Surrogate-model predictions

* HfO2 (Pca21), Be_Hf-V_Hf pair: surrogate HSE06 binding energy for E_F pinned at the conduction band's bottom -0.66 eV